Estimated by a model fitted to DFT

## 3C-SiC (space group F4̄3m), carbon-vacancy-assisted migration of carbon-site cobalt, q=+3
surrogate HSE results
migration barrier: 5.34 eV